Surrogate-model predictions

{"compound": "I4/mcm TiSb2(101) on I41/amd Sn(101)", "method": "surrogate r²SCAN+rVV10", "interfacial work of separation [J/m^2]": 1.22}
{"compound": "Fm-3m Ag(111) on Fm-3m Co2MnSi(111)", "method": "surrogate r²SCAN+rVV10", "interfacial work of separation [J/m^2]": 2.66}